Al<sub>2</sub>SiGeTe<sub>3</sub>S<sub>3</sub> (space group #2)
functional: ML-HSE06
predicted band gap: 2.14 eV

silver zirconium fluoride AgZr<sub>2</sub>F<sub>12</sub> (space group #2)
functional: ML-HSE06
predicted band gap: 2.65 eV

MgHgF4 (space group P2/m)
functional: ML-HSE06+D3
predicted band gap: 4.29 eV

Rb3K5Br8 (space group R-3m)
functional: ML-HSE06
predicted band gap: 5.63 eV

chromium niobium sulfide Cr<sub>3</sub>Nb<sub>5</sub>S<sub>20</sub> (space group #6)
functional: ML-HSE06
predicted band gap: 0.00 eV

lanthanum magnesium gallium telluride La<sub>3</sub>Mg<sub>5</sub>Ga<sub>3</sub>Te<sub>14</sub> (space group #4)
functional: ML-HSE06
predicted band gap: 1.79 eV

calcium magnesium fluoride Ca<sub>3</sub>Mg<sub>5</sub>F<sub>16</sub> (space group #14)
functional: ML-HSE06
predicted band gap: 9.45 eV

TiGe<sub>4</sub>O<sub>10</sub> (space group #82)
functional: ML-HSE06
predicted band gap: 5.78 eV

scandium tin telluride Sc<sub>4</sub>SnTe<sub>4</sub> (space group #12)
functional: ML-HSE06
predicted band gap: 0.00 eV

Cs4RbMg2Bi3 (space group Cmcm)
functional: ML-HSE06
predicted band gap: 0.91 eV

hafnium titanium nitride HfTiN<sub>3</sub> (space group #12)
functional: ML-DD-r²SCANH with spin-orbit coupling
predicted band gap: 1.59 eV

Mg<sub>4</sub>BaTe<sub>2</sub>Se<sub>3</sub> (space group #24)
functional: ML-HSE06
predicted band gap: 2.71 eV

Sr2ZnNi2P3 (space group P4/mmm)
functional: ML-HSE06
predicted band gap: 0.00 eV

Ga5As5H5AtBr4 (space group Pmn21)
functional: ML-HSE06
predicted band gap: 1.94 eV

lead magnesium titanium oxide PbMg<sub>4</sub>Ti<sub>5</sub>O<sub>16</sub> (space group #8)
functional: ML-HSE06
predicted band gap: 3.83 eV

calcium lanthanum hafnium phosphide CaLa<sub>2</sub>HfP<sub>4</sub> (space group #10)
functional: ML-HSE06
predicted band gap: 0.00 eV

calcium tin arsenide Ca<sub>4</sub>SnAs<sub>4</sub> (space group #137)
functional: ML-HSE06
predicted band gap: 0.72 eV

BaCdZnN2 (space group Pnma)
functional: ML-HSE06+D3
predicted band gap: 1.13 eV

Rb<sub>4</sub>Sr<sub>2</sub>U<sub>2</sub>GaS<sub>10</sub> (space group #10)
functional: ML-HSE06
predicted band gap: 1.96 eV

lithium silver gallium sulfide LiAgGa<sub>2</sub>S<sub>4</sub> (space group #82)
functional: ML-HSE06
predicted band gap: 3.15 eV

GeMo<sub>3</sub>SeS<sub>7</sub> (space group #82)
functional: ML-HSE06
predicted band gap: 1.51 eV

PbBi7PdGa15O36 (space group P1)
functional: ML-HSE06
predicted band gap: 2.98 eV

strontium hafnium oxide Sr<sub>3</sub>HfO<sub>5</sub> (space group #225)
functional: ML-HSE06
predicted band gap: 4.71 eV

Y<sub>3</sub>AsS<sub>6</sub> (space group #36)
functional: ML-HSE06
predicted band gap: 2.27 eV